Machine-learning estimates, not calculations

{"formula": "La(111)/Zr-ended Zr2SnC(0001) interface", "xc": "estimated r²SCAN+rVV10", "remark": "this method has passed no lab check, and failed one on pairs that react", "W_sep [J m⁻²]": 2.47}